| compound | symmetry | theory | bulk modulus under hydrostatic loading [GPa] |
|---|---|---|---|
| AgBSe2 | I-42d | ML-DFT (r2SCAN) | 77 |